Estimates, from a fitted model

# ML-estimated fundamental band gap [eV]; ML-estimated bulk modulus B [GPa]
AgI0.25Br0.75 | 2.38 31
NaAlHf2S6 | 2.58 41
Ba0.97Cr0.03Ag2GeSe4 | 1.53 39
Tm2P0.08Se0.92O2 | 3.29 120
BaCu2Sn0.1Ge0.9Se4 | 1.84 47
Ba0.09Li0.91AlO2 | 7.24 100
TbIO4 | 3.85 90
EuSm2Se4 | 1.49 63
Cs3Bi1.46Sb0.54Br9 | 2.45 13
SrNb2Sb2O9 | 3.40 71
Cd4Cu2I3 | 1.92 29
F-43m Ba0.6Mn0.4Te | 1.97 32
RbAs3H2O9 | 4.81 40
BaLaAgS3 | 2.67 51
Ga4HgTe7 | 1.29 34
Pca21 GePtS | 1.15 170
K2In2Se7 | 2.03 19
ordered CdTe0.5S0.5 | 1.66 52
Sb0.63Bi0.37SI | 1.70 22
K3BiTe0.1Se2.9 | 1.62 16
SbVSO6 | 2.35 34
Nb2Te2O9 | 3.26 55
RuSi4 | 0.65 160
R3c LiTa0.56Nb0.44O3 | 4.05 130